Rough figures, taken from calculations and perturbed at random

- m-hafnium dioxide, complex formed by an Y-on-Hf substitution and a S-on-O substitution: approximate HSE06 (remark: S_O–Y_Hf(+7) may not be converged; S_O(+8) may not be converged; a level of S_O–Y_Hf may be missing) binding energy (positive if they attract) (S_O(+8) + Y_Hf(-1) → S_O–Y_Hf(+7)) 2.04 eV
- C in Fd-3m, P on C's site next to interstitial C: approximate HSE06 (remark: P_C–C_i(+1) is lower with its parts further apart) binding energy (positive if they attract) (P_C(+1) + C_i(0) → P_C–C_i(+1)) 1.04 eV
- magnesium monoxide, complex formed by a missing Mg atom and a N-on-O substitution: approximate HSE06 (remark: N_O–v_Mg can rearrange into a lower defect) binding energy (positive if they attract) (between neutral defects) 2.55 eV
- dicopper oxide in Pn-3m, complex formed by a Zn-on-Cu substitution and a Zn-on-Cu substitution: approximate HSE06 binding energy (positive if they attract) (between neutral defects) 1.16 eV
- m-zirconium oxide, complex formed by a Ti-on-Zr substitution and a Mg-on-Zr substitution: approximate HSE06 (remark: the host may rearrange around Mg_Zr–Ti_Zr(+1); the host may rearrange around Mg_Zr(+1)) binding energy (positive if they attract) (Mg_Zr(+1) + Ti_Zr(0) → Mg_Zr–Ti_Zr(+1)) -0.22 eV
- gallium mononitride, complex formed by a Mn-on-Ga substitution and an As-on-N substitution: approximate HSE06 binding energy (positive if they attract) (As_N(0) + Mn_Ga(0) → As_N–Mn_Ga(0)) 0.66 eV
- α-aluminium oxide in R-3c, complex formed by a Zr-on-Al substitution and a Ca-on-Al substitution: approximate HSE06 binding energy (positive if they attract) (Ca_Al(-1) + Zr_Al(+1) → Ca_Al–Zr_Al(0)) 0.47 eV
- 4H-carborundum in P6_3mc, complex formed by a Si antisite on the C site and a Sc-on-Si substitution: approximate HSE06 binding energy (positive if they attract) (Sc_Si(0) + Si_C(+1) + 2 h⁺ → Sc_Si–Si_C(+3)) 3.02 eV
- sinoite (disilicon dinitride oxide), complex formed by a missing Si atom and a missing O atom: approximate HSE06 (remark: the host may rearrange around v_Si(-2); v_Si can rearrange into a lower defect) binding energy (positive if they attract) (Fermi level at mid-gap) 2.98 eV
- anatase titanium(IV) oxide, complex formed by a missing O atom and a N-on-O substitution: approximate HSE06 (remark: N_O–v_O(+7) may not be converged; a level of N_O–v_O may be missing) binding energy (positive if they attract) (Fermi level at mid-gap) -0.42 eV
- aluminium nitride, complex formed by a Ti-on-Al substitution and a Sc-on-Al substitution: approximate HSE06 binding energy (positive if they attract) (Sc_Al(0) + Ti_Al(+1) → Sc_Al–Ti_Al(+1)) 0.17 eV
- α-quartz silicon(IV) oxide in P3_221, complex formed by a N-on-O substitution and a F-on-O substitution: approximate HSE06 binding energy (positive if they attract) (Fermi level at the conduction band's bottom) -0.67 eV
- zirconium(IV) silicate in I4_1/amd, complex formed by a missing O atom and a N-on-O substitution: approximate HSE06 (remark: N_O–v_O(+4) may not be converged) binding energy (positive if they attract) (N_O(+2) + v_O(+2) → N_O–v_O(+4)) -0.5 eV
- gallium(III) antimonide, complex formed by interstitial H and a Be-on-Ga substitution: approximate HSE06 binding energy (positive if they attract) (between neutral defects) 1.72 eV
- h-boron nitride, complex formed by a N antisite on the B site and a Mg-on-B substitution: approximate HSE06 (remark: Mg_B–N_B(-2) has rearranged away from the named sites; some electrons of Mg_B–N_B(-2) may be the host's own; the host may rearrange around Mg_B–N_B(-2); the host may rearrange around N_B(-1)) binding energy (positive if they attract) (Mg_B(-1) + N_B(-1) → Mg_B–N_B(-2)) 0.5 eV
- beta-Ga2O3 in C2/m, Cl on O's site next to Si on Ga's site: approximate HSE06 binding energy (positive if they attract) (between neutral defects) -1.34 eV
- ordered Hf0.5Zr0.5O2 in Pc, complex formed by an Y-on-Zr substitution and a C-on-O substitution, an ordered alloy: approximate HSE06 binding energy (positive if they attract) (C_O(-1) + Y_Zr(-1) → C_O–Y_Zr(-2)) -0.25 eV
- c-indium sesquioxide, complex formed by a missing O atom and a Zn-on-In substitution: approximate HSE06 binding energy (positive if they attract) (Zn_In(-1) + v_O(+2) → Zn_In–v_O(+1)) 1.56 eV
- elemental silicon, complex formed by interstitial C and interstitial C: approximate HSE06 binding energy (positive if they attract) (Fermi level at the valence band's top) 2.19 eV
- CuAu-type In0.5Ga0.5As, complex formed by a Si-on-In substitution and a Si-on-Ga substitution, an ordered alloy: approximate HSE06 (remark: Si_Ga–Si_In(+2) can rearrange into a lower defect) binding energy (positive if they attract) (Fermi level at mid-gap) -0.76 eV
- fluorite calcium difluoride, complex formed by a La-on-Ca substitution and a La-on-Ca substitution: approximate HSE06 (remark: the host may rearrange around La_Ca–La_Ca(-1); the host may rearrange around La_Ca(-1)) binding energy (positive if they attract) (La_Ca(-1) + La_Ca(0) → La_Ca–La_Ca(-1)) 1.21 eV
- cubic Y2O3 in Ia-3, F on O's site next to a vacancy of O: approximate HSE06 binding energy (positive if they attract) (F_O(+1) + v_O(0) → F_O–v_O(+1)) -0.05 eV
- α-quartz GeO2 in P3121, N on O's site next to N on O's site: approximate HSE06 binding energy (positive if they attract) (N_O(-1) + N_O(-1) → N_O–N_O(-2)) -0.07 eV
- indium monophosphide, complex formed by an O-on-P substitution and a Cd-on-In substitution: approximate HSE06 binding energy (positive if they attract) (Cd_In(-1) + O_P(+1) → Cd_In–O_P(0)) 0.92 eV